Wherever a method is named below, the value is a machine-learned estimate of what it would give, not a calculation or measurement. Some random noise has been added.

For the Eb for neutral pair from neutral constituents (energy cost of separating the pair) of the complex formed by Si-site vanadium and Si-site Pd in zinc-blende SiGe (long-range-ordered alloy), ML-estimated DFT-HSE06 yields 1.60 eV.
The binding energy (positive if they attract) (between neutral defects) that ML-estimated DFT-HSE06 assigns to N on Si's site next to Pd on Si's site in diamond cubic Si (Fd-3m) is 2.08 eV.
Within ML-estimated DFT-HSE06, the E$_{bind}$ (neutral pair from neutral constituents, > 0 is attractive) for P on Si's site next to interstitial Zn in zinc-blende SiGe (F-43m, an ordered alloy) comes to 0.6 eV.
For reference, the ML-estimated DFT-HSE06 binding energy Eb for neutral pair from neutral constituents (energy cost of separating the pair) for Al_i–C_i in zinc-blende Si0.5Ge0.5 (F-43m, #216, alloy with ordered site occupancy) is 2.0 eV.
Turning to the complex formed when an interstitial chlorine atom joins a vacancy whose nearest neighbours include one Se in diamond-cubic germanium (Fd-3m), the ML-estimated DFT-HSE06 incremental binding energy (separate cluster and interstitial minus the combined complex, all neutral) amounts to 2.7 eV.
Going by ML-estimated DFT-HSE06, the binding energy (positive if they attract) (between neutral defects) for Bi on Ge's site next to Pd on Ge's site in diamond-cubic Ge (Fd-3m) should be 1.7 eV.
For the defect in silicon-I made by adding an interstitial sulfur atom to a dopant-vacancy complex of composition SV (remark: all defects neutral), the interstitial-to-cluster binding energy expected from ML-estimated DFT-HSE06 is 5.1 eV.
Q: What is the ML-estimated DFT-HSE06 sequential binding energy (energy with which the preformed neutral cluster holds one further neutral interstitial) for interstitial hafnium attached to the B2V complex in α-germanium? A: about 4.84 eV.
For a system consisting of the Ni_Ge–Cu_i pair in diamond-cubic Ge (Fd-3m), the ML-estimated DFT-HSE06 E_bind (neutral defects, positive if bound) is 1.3 eV.
If you need the association energy for neutral defects (energy cost of separating the pair) for the (Coᵢ + P_Ge) complex in Ge, ML-estimated DFT-HSE06 gives about 0.83 eV.
For the sequential binding energy (energy with which the preformed neutral cluster holds one further neutral interstitial) of the complex formed when the manganese interstitial joins a complex of one vacancy and four Sn on adjoining lattice sites in diamond-cubic Ge (Fd-3m), ML-estimated DFT-HSE06 yields about 2.2 eV.
